Crystal, Symmetry, System, Theory, Result
O13H8AuP3S2, P-1, -, ML-r²SCAN+rVV10, estimated band gap with spin-orbit coupling 3.53 eV
Ca6N3HBr2, P-3m1, absolute temperature 300 K, ML-r2SCAN meta-GGA, lattice thermal conductivity in 100 nm grains 3.19 W/(m K)
La2Mg2In3, Cmcm, -, ML-r2SCAN meta-GGA, lowest plasmon 11.7 eV
Pb2Bi7Se, R3m, -, ML-r²SCAN+rVV10, resistivity times mean free path 42.2 ×10⁻¹⁶ Ω m²
Lu2NiO4, Cccm, -, ML-HSE06 hybrid DFT, birefringence 0.087
CaMnAs2, P-1, -, ML-r²SCAN+rVV10, lead of parallel spins over the best other order -141 meV per magnetic atom
NiCuGa, Pnma, -, ML-r2SCAN meta-GGA, sunlight absorbed by an opaque piece 35.1 %
Ba3Ru2IrO9, R-3m, -, ML-r2SCAN meta-GGA, log moment slope with log volume 0.79
WSeS, R3m, -, ML-r²SCAN+rVV10 and r²SCAN, largest clamped film e31f 0.251 C/m²
Ca2Pt3Sn, Pmm2, -, ML-r2SCAN meta-GGA, elastic constant (C12) 65 GPa
Pb7Cd16Zn8MoSe32, P1, -, ML-r²SCAN+rVV10, magnetisation 0.018 T
ScNb5Co6, P2/m, -, ML-r2SCAN meta-GGA, rms Fermi velocity 2.69 ×10⁵ m/s
VWO4, P21/c, -, ML-r²SCAN+U, elastic constant (C11) 319 GPa
LaCoGa2, Cmcm, -, ML-r2SCAN meta-GGA, elastic constant (C33) 112 GPa
BaTl5Al2, Immm, -, ML-r2SCAN meta-GGA, transverse sound speed 1.200 km/s
LaSc3P4, Cmmm, -, ML-r2SCAN meta-GGA, Debye temperature 464 K